# Estimates from a network trained on simulations for possibly hypothetical materials (not first-principles results)

CaGa2Cl8 (calcium gallium chloride) (space group I4_1/acd)
functional: ML-r2SCAN+rVV10
electron effective mass along [001]: 0.63 m_e

YP3O9 (yttrium metaphosphate) (space group C222_1)
functional: ML-r²SCAN
electron effective mass along [001]: 0.55 m_e

HoCrO4 (holmium chromate) (space group P2_1/c)
functional: ML-r²SCAN
electron effective mass along [001]: 3.3 m_e

Bi3AsSe6 (space group Cmc2_1)
functional: ML-r2SCAN+rVV10
electron effective mass along [001]: 0.60 m_e

Ca3Al2N4 (space group P21/c)
functional: ML-r²SCAN
electron effective mass along [001]: 0.39 m_e

Rb3Nb3Ag6S4O8 (space group Ama2)
functional: ML-r2SCAN+rVV10
electron effective mass along [001]: 1.02 m_e

HfTi2V3PoO15 (space group P1)
functional: ML-r²SCAN
electron effective mass along [001]: 4.3 m_e

GaHSe2 (space group Pna2_1)
functional: ML-r2SCAN+rVV10
electron effective mass along [001]: 0.33 m_e

BaSn3Te4 (space group Cmmm)
functional: ML-r2SCAN+rVV10
electron effective mass along [001]: 0.169 m_e

LaGd3TaSb3O16 (space group I4_1/a)
functional: ML-r²SCAN
electron effective mass along [001]: 0.68 m_e

PaNbPtO6 (protactinium niobium platinum oxide) (space group P-31c)
functional: ML-r2SCAN+U
electron effective mass along [001]: 2.56 m_e

SrZrV2O8 (strontium zirconium vanadium oxide) (space group P-3m1)
functional: ML-r²SCAN
electron effective mass along [001]: 4.7 m_e